ML estimates for real and hypothetical materials

| Crystal | Space group | System | Functional | Lattice thermal diffusivity [mm²/s] |
|---|---|---|---|---|
| orthorhombic Sr₂MnS₃ | Pnma, No. 62 | at 300 K | ML-r2SCAN+rVV10 | 1.42 |
| LiTmO2 | P21/c | at 300 K | ML-DFT-r2SCAN | 2.53 |
| orthorhombic Rb₂Pt₃Se₄ | Fmmm, No. 69 | at 300 K | ML-r2SCAN+rVV10 | 1.05 |
| Gd4Te3Se3 | R3m | at 300 K | ML-r2SCAN+rVV10 | 1.27 |
| Sr2Ca9BeSb6O27 | P-1 | at 300 K | ML-DFT-r2SCAN | 1.05 |
| orthorhombic CaZnSnH₂F₆ | Cmc2₁, No. 36 | at 300 K | ML-DFT-r2SCAN | 0.57 |
| trigonal La₂TeSF₂ | P3, No. 143 | at 300 K | ML-DFT-r2SCAN | 1.43 |
| tetragonal Zn₂PtBr₄ | P4/mmm, No. 123 | at 300 K | ML-r2SCAN+rVV10 | 1.01 |